Machine-learning estimates, not calculations

We ran surrogate HSE06 on a Ba–La defect pair (Ba<sub>Hf</sub>–La<sub>Hf</sub>) in monoclinic HfO<sub>2</sub> and found that its binding energy (positive if they attract) (Ba_Hf(-2) + La_Hf(-1) → Ba_Hf–La_Hf(-3)) is -0.08 eV. When a Be–Li defect pair (Be<sub>Sc</sub>–Li<sub>i</sub>) in cubic Sc<sub>2</sub>O<sub>3</sub> (Ia-3) is calculated with ML-predicted HSE06, the binding energy (positive if they attract) (between neutral defects) is 5.52 eV. When Al on In's site next to Sn on In's site in zinc-blende InP (F-43m) is calculated with ML-predicted HSE06, the binding energy (positive if they attract) (Al_In(0) + Sn_In(+1) → Al_In–Sn_In(+1)) is -0.02 eV. When a Te–Co defect pair (Te<sub>P</sub>–Co<sub>i</sub>) in cubic GaP is calculated with ML-HSE06, the binding energy (positive if they attract) (Fermi level at the valence band's top) is -0.39 eV. We ran surrogate HSE06 on O on N's site next to interstitial vanadium (V, which isn't a vacancy) in wurtzite GaN (P63mc) and found that its binding energy (positive if they attract) (Fermi level at mid-gap) is -0.96 eV. When C on Ga's site next to interstitial Cu in zinc-blende GaSb (F-43m) is calculated with ML-HSE06, the binding energy (positive if they attract) (C_Ga(+1) + Cu_i(+1) → C_Ga–Cu_i(+2)) is -0.05 eV. We ran ML-estimated HSE06 on a S–Sr defect pair (S<sub>O</sub>–Sr<sub>La</sub>) in A-La<sub>2</sub>O<sub>3</sub> and found that its binding energy (positive if they attract) (S_O(+4) + Sr_La(-1) → S_O–Sr_La(+3)) is 1 eV. We ran ML-estimated HSE06 on a Mg–O defect pair (Mg<sub>In</sub>–O<sub>i</sub>) in c-In<sub>2</sub>O<sub>3</sub> and found that its binding energy (positive if they attract) (Mg_In(-1) + O_i(+1) → Mg_In–O_i(0)) is 1.13 eV. When a Ti–Ti defect pair (Ti<sub>Zr</sub>–Ti<sub>Zr</sub>) in monoclinic ZrO<sub>2</sub> is calculated with surrogate HSE06, the binding energy (positive if they attract) (between neutral defects) is 0.11 eV. We ran ML-HSE06 on a C–N defect pair (C<sub>i</sub>–N<sub>i</sub>) in tetragonal ZrSiO<sub>4</sub> (I4<sub>1</sub>/amd) and found that its binding energy (positive if they attract) (C_i(+2) + N_i(+1) → C_i–N_i(+3)) is 2.87 eV. When Ba on In's site next to Sn on Ga's site in InGaZnO4 (P2/m) (an ordered alloy) is calculated with estimated HSE06, the binding energy (positive if they attract) (Ba_In(+1) + Sn_Ga(+1) → Ba_In–Sn_Ga(+2)) is -0.16 eV. When a F–N defect pair (F<sub>N</sub>–N<sub>B</sub>) in h-BN is calculated with ML-HSE06, the binding energy (positive if they attract) (F_N(-1) + N_B(0) → F_N–N_B(-1)) is 3.78 eV. When a Ti–vacancy defect pair (Ti<sub>Sn</sub>–Va<sub>O</sub>) in cassiterite (SnO<sub>2</sub>) is calculated with ML-predicted HSE06, the binding energy (positive if they attract) (Fermi level at the valence band's top) is 0.16 eV. We ran surrogate HSE06 on a N–Cr defect pair (N<sub>O</sub>–Cr<sub>i</sub>) in corundum (Al<sub>2</sub>O<sub>3</sub>) and found that its binding energy (positive if they attract) (N_O(-1) + Cr_i(-1) → N_O–Cr_i(-2)) is -0.09 eV. When a Br–Na defect pair (Br<sub>O</sub>–Na<sub>i</sub>) in monoclinic ordered Hf<sub>0.5</sub>Zr<sub>0.5</sub>O<sub>2</sub> (Pc) (chemically ordered alloy) is calculated with surrogate HSE06, the binding energy (positive if they attract) (between neutral defects) is 0.88 eV. We ran ML-estimated HSE06 on As on Si's site next to Zr on C's site in 4H-SiC (P63mc) and found that its binding energy (positive if they attract) (between neutral defects) is 0.65 eV. When P on Si's site next to Pd on Si's site in diamond cubic Si (Fd-3m) is calculated with estimated HSE06, the binding energy (positive if they attract) (P_Si(+1) + Pd_Si(-1) + e⁻ → P_Si–Pd_Si(-1)) is 0.98 eV. We ran ML-predicted HSE06 on an Al–Sr defect pair (Al<sub>Si</sub>–Sr<sub>Si</sub>) in beta-Si<sub>3</sub>N<sub>4</sub> and found that its binding energy (positive if they attract) (Al_Si(-1) + Sr_Si(+1) → Al_Si–Sr_Si(0)) is 0.86 eV. We ran surrogate HSE06 on a Na–Si defect pair (Na<sub>Al</sub>–Si<sub>N</sub>) in wurtzite AlN and found that its binding energy (positive if they attract) (Fermi level at the conduction band's bottom) is -1.05 eV. When Sb on Ca's site next to a vacancy of F in CaF2 (Fm-3m) is calculated with ML-HSE06, the binding energy (positive if they attract) (Sb_Ca(-3) + v_F(-1) → Sb_Ca–v_F(-4)) is 1.44 eV. We ran ML-HSE06 on a Cu–Si defect pair (Cu<sub>Ga</sub>–Si<sub>Ga</sub>) in β-Ga<sub>2</sub>O<sub>3</sub> and found that its binding energy (positive if they attract) (Cu_Ga(-2) + Si_Ga(+1) → Cu_Ga–Si_Ga(-1)) is 0.94 eV. We ran surrogate HSE06 on a Ca–P defect pair (Ca<sub>Si</sub>–P<sub>Si</sub>) in α-quartz SiO<sub>2</sub> (P3<sub>2</sub>21) and found that its binding energy (positive if they attract) (between neutral defects) is 5.99 eV. When a P–Zn defect pair (P<sub>Al</sub>–Zn<sub>Al</sub>) in rhombohedral LaAlO<sub>3</sub> is calculated with estimated HSE06, the binding energy (positive if they attract) (between neutral defects) is 3.69 eV. When a C–Nb defect pair (C<sub>Te</sub>–Nb<sub>Cd</sub>) in sphalerite-type CdTe is calculated with surrogate HSE06, the binding energy (positive if they attract) (between neutral defects) is 1.3 eV. When a vacancy of O next to interstitial F in Cu2O (Pn-3m) is calculated with ML-estimated HSE06, the binding energy (positive if they attract) (Fermi level at the conduction band's bottom) is 0.61 eV. We ran surrogate HSE06 on a vacant Sr site adjacent to vanadium in an interstitial position in tetragonal SrTiO<sub>3</sub> and found that its binding energy (positive if they attract) (between neutral defects) is 5.75 eV. We ran ML-predicted HSE06 on a Hf–Sc defect pair (Hf<sub>Mg</sub>–Sc<sub>Mg</sub>) in cubic MgO (Fm-3m) and found that its binding energy (positive if they attract) (Hf_Mg(0) + Sc_Mg(0) + e⁻ → Hf_Mg–Sc_Mg(-1)) is 0.75 eV. We ran estimated HSE06 on a K–Li defect pair (K<sub>i</sub>–Li<sub>i</sub>) in orthorhombic Si<sub>2</sub>N<sub>2</sub>O (Cmc2<sub>1</sub>) and found that its binding energy (positive if they attract) (K_i(+1) + Li_i(+1) → K_i–Li_i(+2)) is -0.56 eV. We ran ML-estimated HSE06 on Y on Ga's site next to interstitial K in zinc-blende GaAs (F-43m) and found that its binding energy (positive if they attract) (Fermi level at the conduction band's bottom) is 0.12 eV. We ran ML-HSE06 on a H–Ni defect pair (H<sub>i</sub>–Ni<sub>i</sub>) in alpha-quartz GeO<sub>2</sub> and found that its binding energy (positive if they attract) (Fermi level at the host's own trapped hole's level) is -2.89 eV. We ran ML-estimated HSE06 on As on O's site next to B on Zn's site in wurtzite ZnO and found that its binding energy (positive if they attract) (As_O(+3) + B_Zn(+1) → As_O–B_Zn(+4)) is 0.63 eV. We ran ML-HSE06 on a Ge–Mg defect pair (Ge<sub>Ga</sub>–Mg<sub>In</sub>) in CuAu-I ordered In<sub>0.5</sub>Ga<sub>0.5</sub>As (chemically ordered alloy) and found that its binding energy (positive if they attract) (Fermi level at mid-gap) is 0.26 eV.